Rough figures, taken from calculations and perturbed at random.

Approximate HSE06 puts the complex binding energy (positive if bound) for Hf_In (q = +1) + Zn_In (q = -1) → (Hf_In-Zn_In) (q = 0) for a pair made of a hafnium-on-indium substitution and a zinc-on-indium substitution in cubic In2O3 at about 0.33 eV.
Evaluating the unrelaxed W_sep for a crystalline Ti3ZrN4 gate electrode on a-HfO2 (remark: a learned potential made the glass) with approximate r2SCAN gives about 1.6 J m⁻².
When a Σ13(134) Cu grain boundary with C at interstitial site 1 and C substituted at the tight site is treated with approximate r2SCAN (Ansatz, on a learned potential's structure, mesh ang: 48), the E_seg per defect is about -1.42 eV.
In approximate r2SCAN, the 3D migration barrier associated with P_i diffusion in bixbyite In2O3 (5+ charge state) (remark: r2SCAN's barrier changed by -0.57 eV from the smaller supercell to the larger, so it may not be converged in the cell's size) is about 2.26 eV.
Note that the approximate r2SCAN upper bound on the migration barrier in the (1 0 0) plane for the lanthanum–vacancy pair moving on the aluminum sublattice in θ-Al2O3 (3- charge state) (remark: The r2SCAN search in the smaller supercell gave a path whose top lies 0.3 eV above this path's highest saddle in that same cell) is 3.62 eV.
We report the approximate r2SCAN E_seg (relative to bulk Si0.75Ge0.25) for Zn in place of Ge or Si at the interface of Si on Si0.75Ge0.25(001) (1.66×10¹⁴ per cm²) (remark: the alloy is an ordered stand-in) as 0.02 eV.
With approximate HSE06, the complex binding energy (positive if bound) for neutral defects for a pair made of a nitrogen-on-selenium substitution and a tantalum-on-tungsten substitution in 2H-WSe2 is about 0.45 eV.
This section concerns Ca on Ga's site next to Zn on Ga's site in beta-Ga2O3 (C2/m), whose complex binding energy (positive if bound) for neutral defects in approximate HSE06 is 1.26 eV.
